Estimates for ideal, clean interfaces

Formula, Theory, Remark, Work of separation [J m-2]
tetragonal magnesium fluoride (110) grown on half-Heusler DyNiSb(110), estimated r²SCAN+rVV10, -, 0.96
tetragonal tantalum dioxide (110) grown on B2 LiTl(110), estimated r²SCAN+rVV10, -, 1.14
gold(001)/pentamolybdenum trisilicide (101), estimated r²SCAN+rVV10, "this method has passed no lab check, and failed one on pairs that react", 2.92
trigonal IrGe₄(101̄1) grown on cubic lithium sulfide (110), estimated r²SCAN+rVV10, this method failed a lab check: work of separation, 0.53
tetragonal Zr₂Ni(110) grown on body-centered cubic radium(110), estimated r²SCAN+rVV10, -, 1.39
tungsten(110)/quartz-type germanium dioxide (0001), estimated r²SCAN+rVV10, this method failed a lab check: a work of adhesion's change between two substrates, 0.74
Ce(111) on PbF2(111) (fluorite structure), estimated r²SCAN+rVV10, this method failed a lab check: a work of adhesion's change between two substrates, 1.7
hexagonal molybdenum phosphide (0001) grown on cubic ceria(110), estimated r²SCAN+rVV10, this method failed a lab check: work of separation, 2.39
P-6m2 WC(10-11) on P63/mmc Ti2GaN(0001), estimated r²SCAN+rVV10, -, 5.03
P63/mmc Nb2GaC(0001) on P42/mnm TiO2(101), estimated r²SCAN+rVV10, this method failed a lab check: work of separation, 3.19
Fm-3m Co2FeAl(100) on I-42m Cu2CdSiTe4(001), estimated r²SCAN+rVV10, this method failed a lab check: work of separation, 2.34
rhombohedral antimony(0001) grown on rhombohedral RbTmO₂(0001), estimated r²SCAN+rVV10, this method failed a lab check: work of separation, 0.3
trigonal silver subfluoride (101̄0) grown on CuAu-I-type platinum manganese (001), estimated r²SCAN+rVV10, -, 2.69
orthorhombic Ag₅SbS₄(110) grown on rhombohedral KLaTe₂(011̄2), estimated r²SCAN+rVV10, -, 1.03
tetragonal manganese aluminum (001) grown on tetragonal bismuth oxyselenide (112), estimated r²SCAN+rVV10, this method failed a lab check: work of separation, 1.87
orthorhombic magnesium silicon nitride (100) grown on orthorhombic silver thioarsenate (110), estimated r²SCAN+rVV10, -, 0.98
cubic LaRu₂(100) grown on orthorhombic Bi₂TeO₆(010), estimated r²SCAN+rVV10, this method failed a lab check: work of separation, 3.02
cubic TiRu(110) grown on P-AuBr(001), estimated r²SCAN+rVV10, this method failed a lab check: work of separation, 1.68
zinc(0001)/baddeleyite-type zirconia(111), estimated r²SCAN+rVV10, this method failed a lab check: a work of adhesion's change between two substrates, 0.75
hexagonal hafnium diboride (112̄0) grown on orthorhombic indium oxyfluoride (011), estimated r²SCAN+rVV10, this method failed a lab check: work of separation, 2.32
trigonal calcium magnesium nitride (0001) grown on tetragonal yttrium phosphate (100), estimated r²SCAN+rVV10, -, 1.03
cubic silicon(111) grown on cubic lead titanate (100), estimated r²SCAN+rVV10, -, 1.71
beryllium(0001)/V-ended trivanadium silicide (001), estimated r²SCAN+rVV10, "this method has passed no lab check, and failed one on pairs that react", 3.16
Pnma LaBO3(100) on P-3m1 HfSe2(0001), estimated r²SCAN+rVV10, -, 0.36